A machine-learned model estimated all of the following values to approximate the stated functional; they are not calculations or measurements. Some random noise has been added.

In the ML-estimated HSE06 description of a vacant site bordered by two P and two In in substitutional positions in germanium (remark: all defects neutral), the total cluster binding energy is 4.7 eV.
The value we adopt for the ML-estimated r2SCAN+rVV10 work of separation (relaxed separated slabs minus the joined interface, per unit area, with the impurity on its preferred side) of the In(101)/anti-anatase-type Mo2N(100) stack with 8.9 atoms of Cl per square nanometre between the layers (remark: this method has passed no lab check, and failed one on pairs that react) is 0.6 J/m².
The entry for Nb substituting for Ge and substitutional Hf on the Ge site on neighbouring sites in SiGe, ordered as zinc blende (the real alloy is random) records the ML-estimated HSE06 binding energy (drop in energy from two distant neutral defects to one neutral pair) as 0.9 eV.
ML-estimated r2SCAN bulk-to-interface segregation energy for a single Nb interstitial at an interface site in the Hf5Si3/Si(111) stack (remark: an idealized interface): -2.94 eV.
We consider a pair of adjacent defects in ZnO comprising Mn at a site normally held by Zn and the Zn monovacancy, for which the ML-estimated HSE06 defect binding energy (pair and separate parts all uncharged, positive means bound) is 3.6 eV.
The ML-estimated r2SCAN functional places the separation energy per unit area (after relaxation, impurity kept on the side that minimizes the energy) for an interface holding 3.4 atoms of Zr per square nanometre between Au(111) and Sr-ended cubic perovskite-type SrVO3(001) (remark: not checked against measurements) at 1.3 J/m².
In ML-estimated r2SCAN, the segregation energy (final minus initial energy as the dopant leaves the semiconductor interior for the best interface site) associated with Al occupying one Ge site at the interface between Sn and Ge(111) (remark: an idealized interface) is -0.39 eV.
If ML-estimated HSE06 is used for the Sc interstitial with Pd substituting for Hf as its nearest neighbour in HfO2 (P21/c), the resulting binding energy (cost of moving the two defects far apart, all species neutral) is 6.98 eV.
